Machine-learned estimates follow: all values approximate what the named method would give, and none is a calculation or measurement. Some random noise has been added.

According to ML-estimated r2SCAN, the solute segregation energy (energy with the dopant at its preferred interface site less that with it in the semiconductor) for a single Mg atom replacing Si sitting between the Ru2Si film and the SiGe(110) surface (remark: an idealized interface) equals -2.3 eV.
If ML-estimated r2SCAN is used for an interstitial Ag atom at the boundary between Si(001) and a film of Re (remark: an idealized interface), the resulting segregation energy is -2.51 eV.
ML-estimated r2SCAN | a single S interstitial located at the Ge(110)/NiSi2 boundary (remark: an idealized interface) | segregation energy (dopant energy at the best interface site minus that inside the semiconductor) | -0.2 eV
ML-estimated r2SCAN interfacial segregation energy for one Mo atom in an interstitial position at an interface site in the Au3Zn/Si(111) stack (remark: an idealized interface): -0.99 eV.
The table lists the ML-estimated r2SCAN segregation energy (negative when the best interface site is more stable than a site inside the semiconductor) for an extra Sc atom between lattice sites in the interfacial region of ZrRh3/Si(001) (remark: an idealized interface) as -2.8 eV.
System: Sn on a host lattice site in the interfacial region of ZrB12 (relaxed from COD 8100741)/Si(110) (remark: an idealized interface); functional: ML-estimated r2SCAN; interface segregation energy (lowest-energy interface site minus semiconductor bulk site): about -0.1 eV.
According to ML-estimated r2SCAN, the interfacial segregation energy (energy at the preferred interface site, taking the semiconductor interior as zero) for the Sc_i defect at an interface site in the Pt2Si (ThH2 type)/Si(111) stack (remark: an idealized interface) equals about -2.4 eV.
At the ML-estimated r2SCAN level, the energy of segregation (dopant at the optimal interface site minus dopant in the semiconductor) for the Ni_i defect sitting between the Ir film and the Ge(001) surface (remark: an idealized interface) is -1.97 eV.
Density functional theory with ML-estimated r2SCAN puts the interfacial dopant segregation energy for one Au atom in an interstitial position at the interface of Si(001) with an overlayer of RhSi (remark: an idealized interface) at about -2.1 eV.
Evaluating the segregation energy (negative when the best interface site is more stable than a site inside the semiconductor) for Sb substituting for Si at the VGe2/Si(001) interface (remark: an idealized interface) with ML-estimated r2SCAN gives about -1.0 eV.
